# ML estimates for real and hypothetical materials

[ML-r²SCAN] ordered CaCu2Sb0.5As1.5 in P-4m2, #115: abs. cross section per particle volume (small sphere in water, 400–700 nm) = 13.6 μm²/μm³